crystal	space group	theory	ħω of the lowest plasmon [eV]
Mg4Al2Sb3Ir3Pd18	P4/mmm	ML-r2SCAN	15.7